Estimates, from a fitted model

For each compound: ML-estimated fundamental gap [eV]; ML-estimated formation enthalpy [eV atom⁻¹]; ML-estimated Debye temperature Θ_D [kelvins]; ML-estimated relative permittivity
Ca9Te3As8: 1.22 -1.30 280 15
Na2CdGe1.92As0.08Se6: 2.32 -0.67 170 10
EuCdSnS4 (Ama2): 2.24 -1.17 220 12
Pt0.98Pd0.02Se2: 0.94 -0.36 200 21
CaLa2Pb3O10: 2.34 -2.20 360 22
Cs2BaV2O7: 3.33 -2.65 230 10
K4MgP2: 1.40 -0.53 230 9
Hg5AlBSe8: 1.32 -0.35 150 17